Neural-network predictions for materials that may not exist (not calculations)

When a cubic CsH(110)/trigonal HfS2(0001) junction is calculated with ML-r²SCAN+rVV10 with HSE06 band edges, the VBM of the film relative to the substrate is 1.37 eV.
When a monoclinic Sc2Si2O7(010)/tetragonal BaTiO3(100) junction, coincidence cell 3 is calculated with ML-r²SCAN+rVV10 with HSE06 band edges, the VBM of the film relative to the substrate is -0.66 eV.
We ran ML-r²SCAN+rVV10 with HSE06 band edges on P4/nmm PrOCl(001) on P63/mmc WSe2(0001) (remark: 4f levels left out) and found that its VBM of the film relative to the substrate is -2.92 eV.
When a cubic CaS(100)/trigonal MgBr2(0001) junction is calculated with ML-r²SCAN+rVV10 with HSE06 band edges, the VBM of the film relative to the substrate is 2.78 eV.
We ran ML-r²SCAN+rVV10 with HSE06 band edges on an orthorhombic Si2N2O(110)/triclinic HfZrO4(001) [baddeleyite (001)] junction and found that its VBM of the film relative to the substrate is 0.99 eV.
When a hexagonal MoS2(0001)/tetragonal Ca4As2O(001) junction is calculated with ML-r²SCAN+rVV10 with HSE06 band edges, the VBM of the film relative to the substrate is -0.77 eV.
When an orthorhombic OsP2(010)/tetragonal InGaAs2(100) [zincblende (110)] junction is calculated with ML-r²SCAN+rVV10 with HSE06 band edges, the VBM of the film relative to the substrate is -0.76 eV.
We ran ML-r²SCAN+rVV10 with HSE06 band edges on an orthorhombic SrHfO3(010)/monoclinic BiSe2(100) junction and found that its VBM of the film relative to the substrate is -2.27 eV.
We ran ML-r²SCAN+rVV10 with HSE06 band edges on Pmn21 Cu3PSe4(010) on P21/c La2SiO5(010) and found that its VBM of the film relative to the substrate is 2.31 eV.
We ran ML-r²SCAN+rVV10 with HSE06 band edges on a tetragonal ZrO2(100)/cubic CaTe(100) junction and found that its VBM of the film relative to the substrate is -3.55 eV.
When a tetragonal Ba3SiO5(112)/layered LiNbO2(0001) junction is calculated with ML-r²SCAN+rVV10 with HSE06 band edges, the VBM of the film relative to the substrate is -2.06 eV.
When a X1-La2SiO5(100)/Ruddlesden-Popper Ba2ZrS4(110) junction is calculated with ML-r²SCAN+rVV10 with HSE06 band edges, the VBM of the film relative to the substrate is -1.52 eV.